Surrogate-model predictions

## monoclinic ZrO2 in P21/c, interstitial Mn in the first coordination shell of Nb on the Zr sublattice
ML-predicted HSE06 results
remark: shallow levels aren't counted
ε(+1/0) − E_V: 3.7 eV

## ZB GaAs, complex of Ca in place of one Ga atom and a Si_As substitution
estimated HSE06 results
remark: shallow levels aren't counted
-1/-2 level relative to the VBM: 0.63 eV

## SiC, Zn_C bound to a nearest-neighbour C vacancy in charge state +2, 3C
estimated r2SCAN results
migration barrier: 5.34 eV

## low quartz (SiO2), 1NN complex of an interstitial Li atom with an interstitial Li atom
ML-predicted HSE06 results
charge-conserving binding energy for Li_i(-1) + Li_i(+1) → Li_i–Li_i(0): 2.42 eV